Approximate values: calculated results with some random noise added.

If you need the complex binding energy for neutral defects (> 0 is attractive) for a pair made of Si-site P and O-site N in zirconium orthosilicate (ZrSiO4) (I41/amd, tetragonal), approximate HSE06 gives about 4.78 eV.
With approximate HSE06, the complex binding energy for neutral defects (> 0 is attractive) for Ga on Al's site next to interstitial N in wurtzite AlN (P63mc) is 0.2 eV.
With exchange and correlation described by approximate HSE06, the complex binding energy for neutral defects (> 0 is attractive) for Si on As's site next to interstitial H in cubic BAs (F-43m) is about 2.21 eV.
Approximate HSE06 puts the complex binding energy for neutral defects (> 0 is attractive) for Si on In's site next to Si on In's site in CuAu-I ordered InGaAs2 (P-4m2, an ordered alloy) at -0.29 eV.
If you need the complex binding energy for neutral defects (> 0 is attractive) for Ge on Si's site next to interstitial Li in diamond cubic Si (Fd-3m), approximate HSE06 gives 0.4 eV.
